Read every value below as a machine-learned estimate of what the stated method would give, not as a calculation or measurement. Some random noise has been added.

Turning to the TiN(001)/Al-terminated 211 MAX-structured V2AlC(0001) interface after the addition of 7.0e14 atoms/cm² of B (remark: this method has passed no lab check, and failed one on pairs that react), the ML-predicted r2SCAN+rVV10 relaxed interfacial work of separation amounts to about 2.1 J m-2.
Estimated binding energy (neutral pair from neutral constituents, positive if bound) for the C-S pair (C_i–S_O) in o-hafnium dioxide (Pca2_1) (ML-predicted HSE06): about 0.8 eV.
We consider the Ag(111)/B-terminated CuAl2-structured W2B(001) interface after the addition of 1.2e15 atoms/cm² of S (remark: this method has passed no lab check, and failed one on pairs that react), for which the ML-predicted r2SCAN+rVV10 work of adhesion (energy per area to part the interface into relaxed surfaces, leaving the impurity where the energy is lower) is 0.7 J m-2.
We report the ML-predicted HSE06 binding energy (positive if they attract) (between neutral defects) for Be on Ge's site next to Pd on Ge's site in zinc-blende SiGe (F-43m, an ordered alloy) as about 0.03 eV.
This section concerns Hf_i-Re_Si in diamond cubic Si (#227), whose binding energy (positive if they attract) (between neutral defects) in ML-predicted HSE06 is 2.3 eV.
